crystal; space group; case; theory; remark; result
CoPtTeO6; P-31c; -; ML-r2SCAN+U; -; shear modulus μ 69 GPa
amorphous Zr0.8Y0.2O1.9 on 4H-SiC; -; -; ML-r2SCAN with hybrid band edges; "a learned potential made the glass; this method failed a lab check"; conduction band discontinuity ΔE_c (positive if higher in the insulator) 0.29 eV
β-Al0.25In0.5Ga1.25O3/β-Al1.25Ga0.75O3 on β-Al0.5Ga1.5O3(010); -; -; an ML model of a dielectric-dependent hybrid + SOC; this method failed a lab check; valence band discontinuity ΔE_v (positive if higher in the first layer) 0.26 eV
CdHg₂MgSe₄; I4̄2m, No. 121; interstitial O; an ML model of the study of a defect (r2SCAN+rVV10, against HSE06's band edges); further charges may be stable; formation energy of the defect with the Fermi level at mid-gap, under growth conditions that favour it 2.37 eV